Estimates for ideal, clean interfaces

Task: estimate the ML-estimated r2SCAN+rVV10 result for hexagonal ThNi<sub>2</sub> (10-10) deposited on orthorhombic BaZnOS (010) (remark: this method failed a lab check: work of separation).
Answer: W<sub>sep</sub> 1.28 J/m2

Task: estimate the ML-estimated r2SCAN+rVV10 result for Ta (110)/PdCoO<sub>2</sub> (01−11) (delafossite type) (remark: this method has passed no lab check, and failed one on pairs that react).
Answer: W<sub>sep</sub> 4.41 J/m2

Q: What does ML-estimated r2SCAN+rVV10 give for hexagonal ZrTe (10-10) deposited on tetragonal Bi<sub>2</sub>O<sub>2</sub>Te (101) (remark: this method failed a lab check: work of separation)?
A: The W<sub>sep</sub> is 0.34 J/m2.

Task: estimate the ML-estimated r2SCAN+rVV10 result for I4/mmm K2HgO2(001) on P-4m2 HgCdTe2(100) [zincblende (110)].
Answer: W<sub>sep</sub> 0.25 J/m2

Task: estimate the ML-estimated r2SCAN+rVV10 result for Pb (001)/V<sub>2</sub>O<sub>5</sub> (001) (shcherbinaite type) (remark: this method failed a lab check: a work of adhesion's change between two substrates).
Answer: W<sub>sep</sub> 0.62 J/m2

Task: estimate the ML-estimated r2SCAN+rVV10 result for trigonal TiSe<sub>2</sub> (0001) deposited on tetragonal TaNi<sub>2</sub> (110).
Answer: W<sub>sep</sub> 1.74 J/m2

Task: estimate the ML-estimated r2SCAN+rVV10 result for Pnma Pd3B(010) on R-3c Al2O3(0001) (remark: this method failed a lab check: work of separation).
Answer: W<sub>sep</sub> 1.48 J/m2

Task: estimate the ML-estimated r2SCAN+rVV10 result for tetragonal ZrS (001) deposited on cubic RuAl (100).
Answer: W<sub>sep</sub> 3.18 J/m2

Task: estimate the ML-estimated r2SCAN+rVV10 result for cubic YH<sub>2</sub> (111) deposited on hexagonal CuS (0001).
Answer: W<sub>sep</sub> 3.32 J/m2

Task: estimate the ML-estimated r2SCAN+rVV10 result for tetragonal MnPd (101) deposited on cubic TiN (100).
Answer: W<sub>sep</sub> 1.84 J/m2

Q: What does ML-estimated r2SCAN+rVV10 give for Fm-3m ScAs(100) on Fm-3m SnTe(111) (remark: this method failed a lab check: work of separation)?
A: The W<sub>sep</sub> is 0.52 J/m2.

Task: estimate the ML-estimated r2SCAN+rVV10 result for hexagonal YCu<sub>5</sub> (10-10) deposited on cubic GaAs (100) (remark: this method failed a lab check: work of separation).
Answer: W<sub>sep</sub> 2.25 J/m2

Q: What does ML-estimated r2SCAN+rVV10 give for hexagonal Co (10-11) deposited on hexagonal LaBr<sub>3</sub> (10-10) (remark: this method failed a lab check: work of separation)?
A: The W<sub>sep</sub> is 0.5 J/m2.

Task: estimate the ML-estimated r2SCAN+rVV10 result for La(001) on LiF(110) (rock salt structure) (remark: this method failed a lab check: a work of adhesion's change between two substrates).
Answer: W<sub>sep</sub> 0.62 J/m2

Q: What does ML-estimated r2SCAN+rVV10 give for Fm-3m Fe3Si(110) on Fm-3m CoO(100) (remark: this method failed a lab check: work of separation)?
A: The W<sub>sep</sub> is 1.06 J/m2.

Task: estimate the ML-estimated r2SCAN+rVV10 result for tetragonal ZnF<sub>2</sub> (101) deposited on orthorhombic AlTaO<sub>4</sub> (001).
Answer: W<sub>sep</sub> 2.16 J/m2

Q: What does ML-estimated r2SCAN+rVV10 give for P4/nmm AcOBr(001) on P42/mnm MgH2(110)?
A: The W<sub>sep</sub> is 0.58 J/m2.

Q: What does ML-estimated r2SCAN+rVV10 give for cubic Al (100) deposited on orthorhombic RuP<sub>2</sub> (101) (remark: this method failed a lab check: work of separation)?
A: The W<sub>sep</sub> is 2.41 J/m2.

Q: What does ML-estimated r2SCAN+rVV10 give for cubic LuPd (100) deposited on trigonal PtTe<sub>2</sub> (0001)?
A: The W<sub>sep</sub> is 2.23 J/m2.

Task: estimate the ML-estimated r2SCAN+rVV10 result for orthorhombic SiSe<sub>2</sub> (010) deposited on tetragonal AgGaS<sub>2</sub> (101).
Answer: W<sub>sep</sub> 0.34 J/m2

Task: estimate the ML-estimated r2SCAN+rVV10 result for orthorhombic Ru<sub>5</sub>Si<sub>3</sub> (110) deposited on cubic SrCl<sub>2</sub> (110) (remark: this method failed a lab check: work of separation).
Answer: W<sub>sep</sub> 0.75 J/m2

Q: What does ML-estimated r2SCAN+rVV10 give for hexagonal CuScO<sub>2</sub> (11-20) deposited on cubic SrTiO<sub>3</sub> (110)?
A: The W<sub>sep</sub> is 1.47 J/m2.

Task: estimate the ML-estimated r2SCAN+rVV10 result for orthorhombic Ta<sub>5</sub>B<sub>6</sub> (010) deposited on hexagonal MgB<sub>2</sub> (0001).
Answer: W<sub>sep</sub> 5.38 J/m2

Task: estimate the ML-estimated r2SCAN+rVV10 result for cubic Au (110) deposited on rhombohedral IrF<sub>3</sub> (10-14) (remark: this method failed a lab check: work of separation).
Answer: W<sub>sep</sub> 2.04 J/m2